A fitted model's guesses for possibly hypothetical materials (not simulated directly):

Within ML-r2SCAN+rVV10, hexagonal molybdenum ditelluride (0001) with a rhombohedral indium borate (10-14) overlayer is found to have a dipole-induced potential shift at the interface of 0.44 eV. GaLaSr [Pnma, #62] was studied in ML-r²SCAN, where its ρ equals 4.99 g/cm³. Au₁₀Mg₂Ca₃S₂₀ [I4₁/a, #88] was studied in ML-r²SCAN, where its F_vib(298 K) equals -14 meV/atom. Within ML-r2SCAN+rVV10 shifted to the HSE06 gap, C4H7N3O5Se [Cc] is found to have a birefringence Δn at 589 nm of 0.190.